Values estimated by a neural network for materials that may not exist (not calculations):

an ML model of the study of a defect (r2SCAN, against HSE06's band edges) run on WS3 in P21/c, interstitial Na (remark: further charges may be stable) finished: defect's formation energy in mid-gap, under the growth that favours it = 0.98 eV
ML-DFT-r2SCAN run on monoclinic barium bismuth fluoride BaBi2F8 in C2/m, No. 12, (11-1) slab, from the bulk band edges finished: ionization energy = 7.17 eV
ML-DFT-HSE06 run on CdGeN2 in I-42d, Ga on Ge's site (remark: further charges may be stable) finished: transition level above valence band (0/-1) = 0.38 eV
ML-DFT-HSE06 run on cubic CaZrGe2O7 in F-43m, No. 216 finished: electronic permittivity = 3.70
ML-DFT-r2SCAN run on cubic lead aluminum niobium oxide Pb2AlNbO6 in Fm-3m, No. 225 finished: electron effective mass = 0.67 electron masses
ML-r2SCAN with HSE06 band edges run on orthorhombic barium chloride hydroxide in Pnma, No. 62, Cl-site vacancy (V_Cl) (remark: further charges may be stable) finished: transition level above valence band (0/-1) = 5.85 eV
ML-DFT-HSE06 run on Sr4Ca2Hf4P2O11 in P-1 finished: electronic permittivity = 4.85
ML-DFT-r2SCAN run on triclinic GaH3WO6 in P1, No. 1 finished: electronic permittivity by r2SCAN = 3.33
ML-DFT-r2SCAN run on triclinic Ga12NiGeSb2Te2 in P-1, No. 2 finished: predicted band gap = 0.00 eV
ML-DFT-r2SCAN run on HfNb5C6 in C2/m finished: phonon-limited resistivity at 300 K = 28.2 μΩ cm
ML-r2SCAN+rVV10 with HSE06 band edges run on MgO(100)/ZnO(0001)A interface, coincidence cell 2 finished: valence offset (film less substrate) = -0.48 eV
ML-r2SCAN with HSE06 band edges run on orthorhombic AgCu2PS4 in Pmn2_1, No. 31, substitutional Cl on the S site (Cl_S) (remark: further charges may be stable) finished: transition level above valence band (+1/0) = 0.99 eV
ML-r2SCAN+rVV10 with HSE06 band edges run on Ga4GeO8(001)/Sr3Ti2O7(001) interface finished: valence offset (film less substrate) = -1.67 eV
ML-DFT-r2SCAN run on monoclinic uranium platinum silicide UPt2Si2 in C2/m, No. 12, (201) slab finished: work function = 3.74 eV
ML-DFT-r2SCAN run on monoclinic calcium cadmium oxide Ca5CdO6 in C2/m, No. 12, (310) slab, from the bulk band edges finished: ionization energy = 4.49 eV
ML-DFT-r2SCAN run on tetragonal intermetallic Sc5AuGa2 in I4/mcm, No. 140 finished: formation energy = -0.62 eV per atom